Rough figures, taken from calculations and perturbed at random

Formula	System	Method	Binding energy in the neutral charge state [eV]
monoclinic HfO2	S in place of one O atom beside Mg substituting for Hf	approximate HSE06	3.73